{"formula": "PtGa4In7Mg21C3", "sg": "Cm", "xc": "ML-DFT (r2SCAN)", "bulk modulus K [GPa]": 56}
{"formula": "Ir6Ni4Fe2Mg", "sg": "C2/m", "xc": "ML-DFT (r2SCAN)", "bulk modulus K [GPa]": 244}
{"formula": "KNaZrF6", "sg": "P-31c", "xc": "ML-DFT (r2SCAN)", "bulk modulus K [GPa]": 25.7}
{"formula": "BiRuLa3", "sg": "Pnma", "xc": "ML-r2SCAN+rVV10", "bulk modulus K [GPa]": 50.4}
{"formula": "Ta3Mg3Sb3O11", "sg": "P3m1", "xc": "ML-DFT (r2SCAN)", "bulk modulus K [GPa]": 119}
{"formula": "Sn2Hg3Li4Se9", "sg": "P1", "xc": "ML-r2SCAN+rVV10", "bulk modulus K [GPa]": 31.6}
{"formula": "Bi6Sr4Ca7", "sg": "C2/m", "xc": "ML-r2SCAN+rVV10", "bulk modulus K [GPa]": 30.0}
{"formula": "TiNbCN", "sg": "P4/mmm", "xc": "ML-DFT (r2SCAN)", "bulk modulus K [GPa]": 307}